Machine-learning estimates, not calculations

Q: What does ML-HSE06 give for a nearest-neighbor Cl_O–Sb_Be pair in α-BeO?
A: The E_bind (neutral pair from neutral constituents, energy cost of separating the pair) is 4.26 eV.

Task: estimate the ML-HSE06 result for a nearest-neighbor Ga_La–F_i pair in rhombohedral perovskite AlLaO3.
Answer: E_bind (neutral pair from neutral constituents, energy cost of separating the pair) 0.7 eV

Task: estimate the ML-estimated HSE06 result for interstitial Be next to interstitial Li in zinc-blende GaAs [F-43m].
Answer: E_bind (Fermi level at the conduction band minimum, energy cost of separating the pair) 0.35 eV

Task: estimate the estimated HSE06 result for a nearest-neighbor C_O–P_Ti pair in anatase TiO2.
Answer: E_bind (neutral pair from neutral constituents, energy cost of separating the pair) 1.82 eV

Q: What does ML-predicted HSE06 give for a nearest-neighbor Hf_Ga–N_i pair in monoclinic Ga2O3?
A: The E_bind (Hf_Ga^{•} + N_i^{•} -> (Hf_Ga-N_i)^{••}, energy cost of separating the pair) is -0.35 eV.

Task: estimate the surrogate HSE06 result for a nearest-neighbor Li_Si–Zr_Si pair in β-Si3N4.
Answer: E_bind (neutral pair from neutral constituents, energy cost of separating the pair) 0.67 eV

Q: What does ML-estimated HSE06 give for the complex formed by a substitutional N impurity at the O site and the vanadium interstitial in MgO [Fm-3m]?
A: The E_bind (N_O′ + vanadium_i^{×} -> (N_O-vanadium_i)′, energy cost of separating the pair) is 0.47 eV.

Task: estimate the ML-predicted HSE06 result for a nearest-neighbor Mg_Ge–Ru_Ge pair in Ge-I.
Answer: E_bind (Mg_Ge′′ + Ru_Ge^{••} -> (Mg_Ge-Ru_Ge)^{×}, energy cost of separating the pair) 1.55 eV

Task: estimate the ML-estimated HSE06 result for a nearest-neighbor Se_N–N_i pair in wurtzite GaN.
Answer: E_bind (Se_N^{•} + N_i^{•••} -> (Se_N-N_i)^{••••}, energy cost of separating the pair) -2.01 eV

Q: What does surrogate HSE06 give for a nearest-neighbor Al_Si–Be_i pair in 4H-SiC?
A: The E_bind (Al_Si′ + Be_i^{×} -> (Al_Si-Be_i)′, energy cost of separating the pair) is 0.19 eV.

Task: estimate the ML-predicted HSE06 result for a Cu-on-B substitution complexed with the F interstitial in h-BN.
Answer: E_bind (Cu_B^{×} + F_i′ -> (Cu_B-F_i)′, energy cost of separating the pair) 1.89 eV

Task: estimate the ML-estimated HSE06 result for a nearest-neighbor Se_P–C_i pair in zinc-blende InP [F-43m].
Answer: E_bind (Se_P^{•} + C_i′ + e⁻ -> (Se_P-C_i)′, energy cost of separating the pair) 0.57 eV

Task: estimate the ML-estimated HSE06 result for a nearest-neighbor In_Hf–K_i pair in monoclinic HfO2.
Answer: E_bind (In_Hf′ + K_i^{•} -> (In_Hf-K_i)^{×}, energy cost of separating the pair) 0.54 eV

Q: What does ML-HSE06 give for a nearest-neighbor Ti_La–Be_i pair in hexagonal La2O3?
A: The E_bind (Ti_La^{×} + Be_i^{••} -> (Ti_La-Be_i)^{••}, energy cost of separating the pair) is 0.55 eV.

Q: What does ML-predicted HSE06 give for a nearest-neighbor C_Zn–S_i pair in zinc-blende ZnS?
A: The E_bind (C_Zn′′ + S_i^{×} -> (C_Zn-S_i)′′, energy cost of separating the pair) is 1.94 eV.

Q: What does ML-estimated HSE06 give for a nearest-neighbor Cd_Zn–W_Zn pair in zinc-blende ZnSe?
A: The E_bind (Cd_Zn^{×} + W_Zn′ -> (Cd_Zn-W_Zn)′, energy cost of separating the pair) is 0.06 eV.

Q: What does ML-predicted HSE06 give for a nearest-neighbor S_O–Ta_Zr pair in monoclinic ZrO2?
A: The E_bind (S_O^{••••} + Ta_Zr^{•} -> (S_O-Ta_Zr)^{•••••}, energy cost of separating the pair) is -0.61 eV.

Task: estimate the estimated HSE06 result for a nearest-neighbor N_O–Be_i pair in alpha-Al2O3.
Answer: E_bind (N_O^{•} + Be_i^{••} -> (N_O-Be_i)^{•••}, energy cost of separating the pair) -0.45 eV

Q: What does estimated HSE06 give for a nearest-neighbor Mo_In–Te_O pair in bixbyite In2O3 [Ia-3]?
A: The E_bind (Mo_In^{•} + Te_O^{×} -> (Mo_In-Te_O)^{•}, energy cost of separating the pair) is 0.51 eV.

Q: What does ML-HSE06 give for a nearest-neighbor Te_O–H_i pair in ZnGaInO4 [P2/m] (ordered alloy)?
A: The E_bind (Te_O^{×} + H_i^{•} -> (Te_O-H_i)^{•}, energy cost of separating the pair) is 0.24 eV.

Task: estimate the ML-estimated HSE06 result for a nearest-neighbor S_O–Cl_i pair in Cu2O [Pn-3m].
Answer: E_bind (S_O^{×} + Cl_i^{•} -> (S_O-Cl_i)^{•}, energy cost of separating the pair) 0.39 eV

Q: What does ML-HSE06 give for a nearest-neighbor Re_Mo–Zr_Mo pair in 2H-MoS2?
A: The E_bind (Re_Mo^{•} + Zr_Mo′′ -> (Re_Mo-Zr_Mo)′, energy cost of separating the pair) is 0.82 eV.

Q: What does ML-HSE06 give for a nearest-neighbor Fe_Ge–V_Ge pair in α-quartz GeO2?
A: The E_bind (Fe_Ge′ + V_Ge′′′ -> (Fe_Ge-V_Ge)′′′′, energy cost of separating the pair) is -0.03 eV.

Task: estimate the ML-predicted HSE06 result for a nearest-neighbor B_Sc–N_O pair in cubic Sc2O3.
Answer: E_bind (B_Sc^{×} + N_O^{•} -> (B_Sc-N_O)^{•}, energy cost of separating the pair) 1.49 eV